Estimates from a network trained on simulations (not first-principles results):

ordered In0.25Al0.75Sb (space group Pmn2_1), H in an interstitial position / ML-r²SCAN+rVV10, against HSE06's band edges / trap depth of the deepest defect level, relative to the nearest band edge 0.429 eV